Estimates, from a fitted model

Each compound, then its ML-estimated bulk modulus B [GPa]
Zr$_{0.8}$Y$_{0.2}$Ni$_2$, 160
NiPt$_2$, 250
SrAl$_2$Fe$_2$O$_7$, 100
Fm-3m Gd0.8La0.2H2, 73
RbZrS$_2$, 59
cubic Ce$_2$NiO$_4$ (Fd-3m), 150
Cs3Rb3ScTi3F21, 25
Ce$_3$Mn$_4$Nb$_2$Tl$_5$, 66
AlV$_3$O$_9$, 45
Ni$_2$BeSi$_2$O$_7$, 170
CsSeNO, 15
MoPdSnV$_3$, 180
Os$_2$Sb, 220
Sm2Hf2O7, 180
FeH$_2$, 120
FeSCl$_2$O$_5$, 18